Learned estimates of DFT results for known or invented materials (not simulated directly):

We ran ML-r2SCAN+rVV10 on Pd4Sb3Te5 in R3, No. 146 and found that its cohesive energy per atom is 3.59 eV atom⁻¹.
When the (11-21) surface of Sr3CaNb2O9 in P-3m1 (from the bulk band edges) is calculated with ML-r2SCAN, the electron affinity is 2.39 eV.
We ran ML-r2SCAN on HfPtAg in I4mm, No. 107 and found that its interband part of Im ε(ω) at a photon energy of 5 eV is 14.0.
We ran ML-r2SCAN on a (10-10) slab of Y8CTe4S3 in R-3m, No. 166 and found that its mean of the two principal surface stresses (tension positive) is 0.89 N/m.